Machine-learning estimates, not calculations

When BaTiF6 (01-12) on a polar orthorhombic ZrO2 (110) substrate is calculated with ML-predicted r2SCAN+rVV10, the work of separation is 1.5 J/m².
When P6/mmm ScB2(10-11) on P4/nmm AcOBr(001) is calculated with ML-predicted r2SCAN+rVV10 (remark: this method failed a lab check: work of separation), the work of separation is 0.37 J/m².
We ran ML-predicted r2SCAN+rVV10 on La2Sn2O7 (100) on a BiOF (001) substrate and found that its work of separation is 0.84 J/m².
When P63/mmc Ti2GaC(0001) on Pnma Ir2Si(001) is calculated with ML-predicted r2SCAN+rVV10, the work of separation is 5.37 J/m².
We ran ML-predicted r2SCAN+rVV10 on HoTl (100) on a MgO (100) substrate (remark: this method failed a lab check: work of separation) and found that its work of separation is 0.92 J/m².
We ran ML-predicted r2SCAN+rVV10 on Ta2AlC (0001) on a SnS2 (0001) substrate (remark: this method failed a lab check: work of separation) and found that its work of separation is 4.11 J/m².
We ran ML-predicted r2SCAN+rVV10 on ZnV2O6 (001) on a Si (110) substrate and found that its work of separation is 0.84 J/m².
When Pm-3m HoRh(110) on Pm-3m K3AuO(110) is calculated with ML-predicted r2SCAN+rVV10 (remark: this method failed a lab check: work of separation), the work of separation is 0.88 J/m².